# Surrogate-model predictions for materials that may not exist

## (1 0 0) ZnPtEr surface [Pnma]
ML-r2SCAN meta-GGA results
work function: 2.9 eV